1. GaAs(110)/Ti₃Ga interface: ML-DFT (r2SCAN) interface energy 0.28 J/m²
2. NbPt2 on AlN(10-10): ML-DFT (r2SCAN) interface energy 2.43 J/m²
3. BeTe(001)/Ni₃Si interface: ML-DFT (r2SCAN) interface energy 1.52 J/m²
4. TiSi on CdS(10-10): ML-DFT (r2SCAN) interface energy 0.22 J/m²
5. In₂AsP(110)/TiS interface: ML-DFT (r2SCAN) interface energy 0.85 J/m²
6. GaN(101̄0)/ZrN interface: ML-DFT (r2SCAN) interface energy 0.75 J/m²
7. Si(111)/MgPd interface, with interfacial Al: ML-DFT (r2SCAN) interface energy 0.38 J/m²
8. BaSi on GaN(000-1): ML-DFT (r2SCAN) interface energy 0.91 J/m²
9. ZnSe(110)/Sn interface: ML-DFT (r2SCAN) interface energy 0.45 J/m²
10. Ho on Ga2AsSb(110): ML-DFT (r2SCAN) interface energy -3.15 J/m²
11. InAs(100)/Ni₃B interface: ML-DFT (r2SCAN) interface energy 1.12 J/m²
12. InP(110)/CaSi₂ interface: ML-DFT (r2SCAN) interface energy -0.34 J/m²
13. Pd2Ge on H-terminated diamond(001): ML-DFT (r2SCAN) interface energy 1.44 J/m²
14. c-BN(001)/Ni₃Ge interface: ML-DFT (r2SCAN) interface energy 4.28 J/m²
15. ZrRh3 on InAlAs2(001): ML-DFT (r2SCAN) interface energy 0.27 J/m²
16. AlN(0001)/Mo₃Ge interface: ML-DFT (r2SCAN) interface energy 2.55 J/m²
17. GaSb(100)/RhTe interface: ML-DFT (r2SCAN) interface energy 0.25 J/m²
18. Ti2Pd on Si(110), with segregated Ga: ML-DFT (r2SCAN) interface energy 0.11 J/m²
19. AlSb(001)/Ti₃Pt interface: ML-DFT (r2SCAN) interface energy 0.55 J/m²
20. In₂AsP(001)/TaNi₂Ga interface: ML-DFT (r2SCAN) interface energy 0.64 J/m²
21. CdSe(101̄0)/YTe interface: ML-DFT (r2SCAN) interface energy -1.10 J/m²
22. CaAg on InAs(110): ML-DFT (r2SCAN) interface energy -1.18 J/m²
23. MoIr3 on α-Ga2O3(0001): ML-DFT (r2SCAN) interface energy 2.46 J/m²
24. 6H-SiC(0001)/WB₂ interface: ML-DFT (r2SCAN) interface energy 1.37 J/m²